Predictions of a model fitted to DFT for materials that may not exist (not first-principles results).

| formula | space group | system | functional | remark | donor level (0/+) above E_v [eV] |
|---|---|---|---|---|---|
| lutetium niobium oxide LuNbO₄ | P2/c | interstitial Nb | ML-r²SCAN with HSE06 band edges | further charges may be stable | 3.82 |
| C₆H₇NO₃S | Pca2₁ | vacancy on the S sublattice | ML-r²SCAN with HSE06 band edges | further charges may be stable | 0.97 |
| MgF2 | P42/mnm | S on F's site | ML-HSE06 hybrid DFT | further charges may be stable | 3.08 |
| calcium tin oxide Ca₆SnO₈ | Fm3̄m | substitutional Br impurity at the O site | ML-r²SCAN with HSE06 band edges | further charges may be stable | 4.36 |
| Ba₃Bi₂(PO₄)₄ | C2/c | vacancy on the Bi sublattice | ML-DD-RSH-CAM | further charges may be stable | 2.17 |
| magnesium sulfide MgS | P6₃mc | interstitial S | ML-HSE06 hybrid DFT | further charges may be stable | 0.68 |
| gamma-B | - | substitutional Al impurity | ML-HSE06 hybrid DFT | further charges may be stable | 0.81 |
| calcium cadmium selenide CaCd₃Se₄ | P4̄3m | Se-on-Cd antisite defect | ML-HSE06 hybrid DFT | further charges may be stable | 0.64 |